Values estimated by a neural network for real and hypothetical materials (not first-principles results):

ML-r2SCAN+rVV10 gives RbPOS2 (Immm, No. 71) (at 300 K) a percentage of the inverse lifetime of heat-carrying phonons due to four-phonon collisions of 24.
ML-r2SCAN+U gives Eu2FeNbO6 (C2/m) a spin polarisation at the Fermi level of 95 %.
ML-r2SCAN gives MgHfN2 (I41/amd, No. 141) a hole effective mass including the polaron correction of 0.8 m₀.
ML-r2SCAN gives the (10-10) facet of YCuGa (P-62m, No. 189) a mean tensile surface stress (τ11 + τ22)/2 of 1.0 N/m.
ML-r2SCAN predicts that Ba3AgAl4 (Pmmn) has a Fermi velocity vF (rms) of 3.7 ×10⁵ m/s.
ML-r2SCAN gives YZn4Ge16Pd2Pt6 (I4/mmm, No. 139) an elastic modulus c12 of 90 GPa.
ML-r2SCAN predicts that Cu2SnO4 (I41/amd, No. 141) has an incompressibility K of 89 GPa.
ML-r2SCAN+rVV10 gives GaBiOSe2 (P4/nmm, No. 129) a m*_DOS,h of 1.8 m₀.
ML-r2SCAN gives BaSc2Si3O10 (P21/m, No. 11) an average phonon wavenumber of 458 cm-1.
ML-r2SCAN+rVV10 gives K2As3 (Cmc21) a max. phononic bandgap width of 35 cm-1.
ML-r2SCAN gives Co2ZrSn (Fm-3m, No. 225) an absorptive part of the interband relative permittivity at 2 eV of 19.
ML-r2SCAN predicts that TiMo4Hf3 (Pmmm, No. 47) has an A^U of 0.5.